Machine-learning estimates, not calculations

Compound; Functional; Remark; Work of separation [J/m²]
tetragonal CoGa3(100) covered by bcc Na(100); surrogate r2SCAN+rVV10; -; 1.35
tetragonal Ba2PbO4(001) covered by cubic PbS(110); surrogate r2SCAN+rVV10; -; 0.6
Cmcm TaB(111) on P-3m1 BaMg2As2(10-11); surrogate r2SCAN+rVV10; this method failed a lab check: work of separation; 1.7
tetragonal TiAlN2(001) [rock salt (100)] covered by β-Mn-type Mo3Al2C(100); surrogate r2SCAN+rVV10; -; 3.85
rock-salt NdSb(100) covered by cubic YSe(100); surrogate r2SCAN+rVV10; -; 0.7
Fm-3m Cu(100) on Pm-3n Mo3Si(111); surrogate r2SCAN+rVV10; -; 3.52
tetragonal Cu2HgSiTe4(110) covered by fcc Al(110); surrogate r2SCAN+rVV10; this method failed a lab check: work of separation; 0.97
monoclinic HfSe3(10-1) covered by tetragonal Ba2OTe(001); surrogate r2SCAN+rVV10; -; 0.41
hcp Er(10-10) covered by hexagonal Sr(10-10); surrogate r2SCAN+rVV10; -; 1.32
P-3m1 Co2AlSi2(0001) on R-3m PdCoO2(01-12); surrogate r2SCAN+rVV10; -; 2.25
Fm-3m SrS(100) on Ibam Ba2ZnAs2(010); surrogate r2SCAN+rVV10; -; 0.44
Cmcm HfTe5(010) on Fm-3m Fe3Al(111); surrogate r2SCAN+rVV10; -; 1.87
hexagonal Hf2S(0001) covered by hexagonal YB2(11-20); surrogate r2SCAN+rVV10; -; 3.34
Fm-3m MgO(100) on C2/m HgCdO2(11-1); surrogate r2SCAN+rVV10; -; 0.88
orthorhombic Co2Si(100) covered by tetragonal Sn(101); surrogate r2SCAN+rVV10; -; 3.28
rhombohedral NiS(10-11) covered by monoclinic Ni3Sn4(100); surrogate r2SCAN+rVV10; -; 2.4
Fm-3m La(100) on Fd-3m Bi2Ru2O7(100); surrogate r2SCAN+rVV10; -; 5.87
MoSi2-type TaNi2(001) covered by cubic Nb3Ge(100); surrogate r2SCAN+rVV10; -; 4.5
Fm-3m ScSb(100) on Fd-3m Ge(110); surrogate r2SCAN+rVV10; this method failed a lab check: work of separation; 1.12
hexagonal Ru(0001) covered by tetragonal Mo2B(001); surrogate r2SCAN+rVV10; -; 5.56
Im-3m V(100) on Immm Na2PtO2(011); surrogate r2SCAN+rVV10; this method failed a lab check: work of separation; 1.13
P63/mmc Zn(10-10) on Fd-3m YIr2(110); surrogate r2SCAN+rVV10; -; 3.43
CsCl-type HoHg(100) covered by cubic TbHg(111); surrogate r2SCAN+rVV10; -; 2.52
R-3c Ni3C(10-14) on I4mm Pb2ZrTiO6(100) [perovskite (110)]; surrogate r2SCAN+rVV10; this method failed a lab check: work of separation; 2.02